Estimates, from a fitted model

Columns: ML-estimated bulk modulus B [GPa]; ML-estimated microhardness [GPa]; ML-estimated formation enthalpy [eV/atom]; ML-estimated coefficient of thermal conductivity [W/(m K)]
P-3m1 CoSeTe | 81 4.0 -0.33 10
RbLi2Al2B3O9 | 52 6.3 -2.9 2.5
niobium diphosphide | 181 11 -0.77 17
Zr8C7 | 218 23 -1.1 38
Pbcm LaCr0.94Rh0.06Sb3 | 81 3.1 -0.65 5.9
Nd4Lu6ZnS6O10 | 119 6.4 -3.3 3.0
Zr0.57Ti0.43 | 93 2.0 -0.04 16
Cr0.1Al0.9HO2 | 126 9 -2.5 6.4
SrInAu2 | 64 2.4 -0.60 23
Mo2N0.05C0.95 | 318 14 -0.13 21
NiTe3 | 55 2.1 -0.19 17
YbBe2Sb2 | 59 4.7 -0.45 5.1
Ti5Bi3 | 86 3.5 -0.34 2.6
CsFeCO4 | 39.8 4.1 -1.8 2.6
ZnFe2Te4 | 36.5 1.7 -0.27 2.7
GaSi | 73 5.5 -0.01 10